Surrogate-model predictions.

[ML-DFT (r2SCAN)] Te in the Ta matrix (T = 500 K): free energy of grain boundary segregation = -1.0 eV
[ML-DFT (r2SCAN)] S in the Ta matrix (T = 400 K): free energy of grain boundary segregation = -2.3 eV
[ML-DFT (r2SCAN)] Zr in the Ta matrix (T = 650 K): free energy of grain boundary segregation = -0.5 eV
[ML-DFT (r2SCAN)] Fe in the Ag matrix (T = 650 K): free energy of grain boundary segregation = -0.1 eV
[ML-DFT (r2SCAN)] N in Cu at 600 K: free energy of grain boundary segregation = -0.6 eV
[ML-DFT (r2SCAN)] Mn in the Co matrix (T = 900 K): free energy of grain boundary segregation = -0.2 eV
[ML-DFT (r2SCAN)] P in the Al matrix (T = 400 K): free energy of grain boundary segregation = -0.6 eV
[ML-DFT (r2SCAN)] Re in the Ta matrix (T = 750 K): free energy of grain boundary segregation = -0.1 eV
[ML-DFT (r2SCAN)] Cl in the Mo matrix (T = 850 K): free energy of grain boundary segregation = -2.2 eV
[ML-DFT (r2SCAN)] Cl in the Ti matrix (T = 450 K): free energy of grain boundary segregation = -0.4 eV
[ML-DFT (r2SCAN)] F in the Pt matrix (T = 400 K): free energy of grain boundary segregation = -0.7 eV
[ML-DFT (r2SCAN)] I in the Ag matrix (T = 800 K): free energy of grain boundary segregation = -0.6 eV
[ML-DFT (r2SCAN)] Y in the Al matrix (T = 450 K): free energy of grain boundary segregation = -0.9 eV
[ML-DFT (r2SCAN)] Sr in the Ir matrix (T = 600 K): free energy of grain boundary segregation = -2.3 eV
[ML-DFT (r2SCAN)] Na in the Al matrix (T = 750 K): free energy of grain boundary segregation = -0.8 eV
[ML-DFT (r2SCAN)] Ca in the Cu matrix (T = 700 K): free energy of grain boundary segregation = -1.3 eV